Approximate values from a learned model.

Crystal & Space group & Method & Largest principal value of ω$_p$ [eV] \\
\hline
Y$_3$CoGa$_2$AlSn$_2$ & Amm2 & ML-DFT-r2SCAN & 2.94 \\
CaNbV$_2$Ni$_{14}$ & P4/mmm & ML-DFT-r2SCAN & 2.34 \\
Y$_3$In$_4$ & Immm & ML-DFT-r2SCAN & 4.66 \\
Hf$_2$NbMn$_3$ & Amm2 & ML-DFT-r2SCAN & 2.08 \\
Ta$_3$Al$_4$Ge$_2$ & C2 & ML-DFT-r2SCAN & 3.58 \\
CaHf2Sn & P4/mmm & ML-DFT-r2SCAN & 3.80 \\
Mg$_2$In & P$\bar{6}$2m & ML-DFT-r2SCAN & 7.27 \\
Sc3Co2Ni12Bi3Sb4 & I4/mmm & ML-DFT-r2SCAN & 3.91 \\
ZrIn$_3$F & Cmmm & ML-r²SCAN+rVV10 & 4.85 \\
La$_4$SnSbN & Cmcm & ML-r²SCAN+rVV10 & 2.35 \\
Mn$_2$Mg$_3$Ga$_3$ & Pmmm & ML-DFT-r2SCAN & 5.09 \\
Ni$_2$Pd$_7$Te & C2/m & ML-DFT-r2SCAN & 3.53 \\